Machine-learning estimates, not calculations

## orthorhombic tantalum monoboride (010) on cubic MgAu (111)
surrogate r2SCAN+rVV10 results
ideal work of separation: 3.3 J m-2

## I4/mmm In(110) on F-43m CdTe(100)
surrogate r2SCAN+rVV10 results
remark: this method failed a lab check: work of separation
ideal work of separation: 0.5 J m-2

## cubic niobium-germanium (110) on trigonal CaZn<sub>2</sub>P<sub>2</sub> (0001)
surrogate r2SCAN+rVV10 results
remark: this method failed a lab check: work of separation
ideal work of separation: 3.2 J m-2

## cubic indium arsenide (111)A on rhombohedral Bi<sub>4</sub>Te<sub>3</sub> (10-14)
surrogate r2SCAN+rVV10 results
ideal work of separation: 1 J m-2

## Fd-3m ScNi2(111) on P-3m1 Ge2As2Te5(0001)
surrogate r2SCAN+rVV10 results
remark: this method failed a lab check: work of separation
ideal work of separation: 2.6 J m-2

## tetragonal AlInAs<sub>2</sub> (001) [zincblende (100)] on tetragonal AlInP<sub>2</sub> (100) [zincblende (110)]
surrogate r2SCAN+rVV10 results
ideal work of separation: 0.9 J m-2

## orthorhombic iron monoboride (001) on tetragonal dititanium nitride (110)
surrogate r2SCAN+rVV10 results
ideal work of separation: 4.2 J m-2

## P63/mmc La(0001) on Fm-3m InTe(111)
surrogate r2SCAN+rVV10 results
ideal work of separation: 2 J m-2

## tetragonal hafnium oxide (100) on trigonal lanthanum oxyselenide (0001)
surrogate r2SCAN+rVV10 results
ideal work of separation: 2 J m-2

## Fd-3m YNi2(110) on R-3m RbLuSe2(0001)
surrogate r2SCAN+rVV10 results
remark: this method failed a lab check: work of separation
ideal work of separation: 0.3 J m-2

## cubic nickel (100) on monoclinic hafnium oxide (10-1)
surrogate r2SCAN+rVV10 results
remark: this method failed a lab check: work of separation
ideal work of separation: 1.6 J m-2

## P63/mmc Ti(10-10) on I41/a ZrGeO4(001)
surrogate r2SCAN+rVV10 results
remark: this method failed a lab check: work of separation
ideal work of separation: 3.2 J m-2

## tetragonal lanthanum oxyfluoride (100) on tetragonal AlInAs<sub>2</sub> (100) [zincblende (110)]
surrogate r2SCAN+rVV10 results
ideal work of separation: 1.9 J m-2

## rhombohedral bismuth (01-12) on cubic manganese sulfide (100)
surrogate r2SCAN+rVV10 results
remark: this method failed a lab check: work of separation
ideal work of separation: 0.5 J m-2

## cubic niobium (111) on monoclinic titanium monoxide (20-1)
surrogate r2SCAN+rVV10 results
ideal work of separation: 2.6 J m-2

## P21/m Ir4Si5(001) on P63/mmc Sc2O2S(0001)
surrogate r2SCAN+rVV10 results
remark: this method failed a lab check: work of separation
ideal work of separation: 2.1 J m-2

## P6/mmm AlB2(10-12) on I4/mmm Ba2SnO4(001)
surrogate r2SCAN+rVV10 results
remark: this method failed a lab check: work of separation
ideal work of separation: 1.6 J m-2

## orthorhombic ditungsten carbide (101) on cubic lead (111)
surrogate r2SCAN+rVV10 results
ideal work of separation: 2.6 J m-2

## Pm-3m ScAl3(111) on P63/mmc Cr2AlC(0001)
surrogate r2SCAN+rVV10 results
ideal work of separation: 4.7 J m-2

## cubic AuZn (110) on cubic copper (100)
surrogate r2SCAN+rVV10 results
ideal work of separation: 3 J m-2

## trigonal ditantalum nitride (0001) on tetragonal ruthenium dioxide (101)
surrogate r2SCAN+rVV10 results
ideal work of separation: 5.8 J m-2

## hexagonal aluminum diboride (10-11) on cubic potassium bromide (110)
surrogate r2SCAN+rVV10 results
remark: this method failed a lab check: work of separation
ideal work of separation: 0.3 J m-2

## tetragonal Ti<sub>5</sub>Si<sub>4</sub> (100) on tetragonal diplatinum silicide (101)
surrogate r2SCAN+rVV10 results
ideal work of separation: 3.7 J m-2

## cubic ScPt<sub>3</sub> (100) on cubic NdCd (110)
surrogate r2SCAN+rVV10 results
ideal work of separation: 3.7 J m-2